Machine-learning estimates, not calculations

At the ML-r2SCAN+rVV10 level, LiZnP(110) [F-43m]/Ca3BiN(110) [Pm-3m] shows an interfacial work of separation of 1.17 J m⁻².

According to ML-r2SCAN+rVV10, LaRh2(110) [Fd-3m]/CdSe(110) [F-43m] (remark: this method failed a lab check: work of separation) has an interfacial work of separation of 1.81 J m⁻².